Approximate values: calculated results with some random noise added.

This section concerns interstitial H next to interstitial O in α-Al2O3 (R-3c), whose pair binding energy for H_i^{+} + O_i^{+} ⇌ (H_i–O_i)^{2+} (positive = bound) in approximate r2SCAN meta-GGA is about -0.34 eV.
The pair binding energy for E_F at the VBM (positive = bound) that approximate HSE06 hybrid DFT assigns to Al on Zn's site next to a vacancy of O in InGaZnO4 (P2/m, an ordered alloy) is about -0.93 eV.
Approximate r2SCAN meta-GGA predicts the pair binding energy for Al_Si^{0} + N_O^{+} ⇌ (Al_Si–N_O)^{+} (positive = bound) for a defect pair of a nitrogen dopant on an oxygen site and an aluminum dopant on a silicon site (N_O–Al_Si) in alpha-quartz SiO2 (P3221) to be about 1.3 eV.
Estimated pair binding energy for C_O^{0} + H_i^{+} ⇌ (C_O–H_i)^{+} (positive = bound) for a defect pair of a hydrogen interstitial and a carbon dopant on an oxygen site (H_i–C_O) in corundum (Al2O3) (approximate PBE0): about 1.14 eV.
The approximate HSE06 hybrid DFT pair binding energy for La_Hf^{-} + Ta_Hf^{+} ⇌ (La_Hf–Ta_Hf)^{0} (positive = bound) for a defect pair of a tantalum dopant on a hafnium site and a lanthanum dopant on a hafnium site (Ta_Hf–La_Hf) in ferroelectric orthorhombic HfO2 is about 0.8 eV.
Going by approximate HSE06 hybrid DFT, the pair binding energy for Al_Hf^{-} + N_O^{5+} ⇌ (Al_Hf–N_O)^{4+} (positive = bound) for Al on Hf's site next to N on O's site in HfZrO4 (Pc, an ordered alloy) (remark: Al_Hf–N_O(+4) has rearranged away from the named sites; the host may rearrange around N_O(+5); N_O(+5) may not be converged) should be about 3.6 eV.
Q: What is the approximate HSE06 hybrid DFT pair binding energy for E_F at the VBM (positive = bound) for a defect pair of antimony at a substitutional site and phosphorus at a substitutional site (Sb_Si–P_Si) in diamond cubic Si? A: -0.8 eV.
Note on a defect pair of a vacant scandium site and a fluorine dopant on an oxygen site (Va_Sc–F_O) in bixbyite Sc2O3 (remark: the host may rearrange around F_O–v_Sc(+2); the host may rearrange around v_Sc(+1)): pair binding energy for F_O^{+} + Va_Sc^{+} ⇌ (F_O–Va_Sc)^{2+} (positive = bound) with approximate HSE06 hybrid DFT is 0.4 eV.
According to approximate HSE06 hybrid DFT, the pair binding energy for La_Zr^{-} + Sr_Hf^{0} ⇌ (La_Zr–Sr_Hf)^{-} (positive = bound) for a defect pair of a strontium dopant on a hafnium site and a lanthanum dopant on a zirconium site (Sr_Hf–La_Zr) in monoclinic ordered Hf0.5Zr0.5O2 (Pc, chemically ordered alloy) equals 0.7 eV.
Approximate HSE06 hybrid DFT puts the pair binding energy for In_Cd^{+} + Na_Cd^{-} ⇌ (In_Cd–Na_Cd)^{0} (positive = bound) for a defect pair of a sodium dopant on a cadmium site and an indium dopant on a cadmium site (Na_Cd–In_Cd) in zinc-blende CdTe at about 0.51 eV.
In the approximate HSE06 hybrid DFT description of a defect pair of a silicon dopant on an arsenic site and a carbon dopant on an arsenic site (Si_As–C_As) in zinc-blende GaAs, the pair binding energy for E_F at the CBM (positive = bound) is -0.22 eV.
Approximate PBE0 predicts the pair binding energy for Ga_Al^{0} + S_N^{+} ⇌ (Ga_Al–S_N)^{+} (positive = bound) for a defect pair of a sulfur dopant on a nitrogen site and a gallium dopant on an aluminum site (S_N–Ga_Al) in w-AlN to be 0.11 eV.
Approximate PBE0 pair binding energy for Hf_Al^{+} + N_O^{-} ⇌ (Hf_Al–N_O)^{0} (positive = bound) for Hf on Al's site next to N on O's site in rhombohedral LaAlO3 (R-3c): 0.36 eV.
The approximate HSE06 hybrid DFT prediction for the pair binding energy for Si_Hf^{+} + Si_Hf^{+} ⇌ (Si_Hf–Si_Hf)^{2+} (positive = bound) of a defect pair of a silicon dopant on a hafnium site and a silicon dopant on a hafnium site (Si_Hf–Si_Hf) in monoclinic ordered Hf0.5Zr0.5O2 (Pc, chemically ordered alloy) (remark: the host may rearrange around Si_Hf–Si_Hf(+2)) is 0.38 eV.
For a defect pair of an oxygen dopant on a nitrogen site and a hafnium dopant on an aluminum site (O_N–Hf_Al) in wurtzite AlN, the pair binding energy for Hf_Al^{0} + O_N^{-} ⇌ (Hf_Al–O_N)^{-} (positive = bound) at the approximate HSE06 hybrid DFT level of theory is about 1.55 eV.
